# Predictions of a model fitted to DFT for possibly hypothetical materials (not simulated directly)

When a (100)-oriented surface of Na3In3GeTe4O4 [No. 81] is calculated with ML-r2SCAN+rVV10, the specific surface energy is 0.49 J m-2.